None of the values below was calculated or measured; each is a machine-learned estimate of what the named method would yield. Some random noise has been added.

Within the ML-estimated DFT-HSE06 approximation, the binding energy (positive if they attract) (between neutral defects) for Na on Si's site next to interstitial Nb in zinc-blende SiGe (F-43m, an ordered alloy) takes the value 2.7 eV.
For the total binding energy (fully separated minus clustered, neutral charge states throughout) of the InP2V complex in germanium, ML-estimated DFT-HSE06 yields 4.1 eV.
Our ML-estimated DFT-HSE06 estimate of the overall binding energy for a vacant site bordered by one Mg and one P in substitutional positions in Ge (remark: all defects neutral) is about 3.3 eV.
For reference, the ML-estimated DFT-HSE06 binding energy (positive if they attract) (between neutral defects) for O on Ge's site next to interstitial Cu in diamond-cubic Ge (Fd-3m) is about 1.64 eV.
Note on interstitial titanium attached to a single C4V defect in Ge (remark: all defects neutral): interstitial-to-cluster binding energy with ML-estimated DFT-HSE06 is 4.9 eV.
With ML-estimated DFT-HSE06, the pair binding energy (> 0 is attractive) for neutral pair from neutral constituents for a N–Ba defect pair (N_Ge–Ba_Ge) in diamond-cubic Ge (Fd-3m) is 2.8 eV.
Evaluating the cluster binding energy (isolated neutral vacancy and dopants minus the neutral cluster) for the Bi2V cluster in diamond-cubic germanium with ML-estimated DFT-HSE06 gives about 3.50 eV.
The ML-estimated DFT-HSE06 prediction for the trapping energy (energy released when the neutral cluster binds one more neutral interstitial) of an interstitial vanadium atom bound to a cluster of three B substituted next to a vacancy in elemental silicon-I is 3.8 eV.
The ML-estimated DFT-HSE06 functional places the binding energy (positive if they attract) (between neutral defects) for the sodium-platinum pair (Na_i–Pt_i) in diamond cubic elemental silicon (Fd-3m) at 1.2 eV.
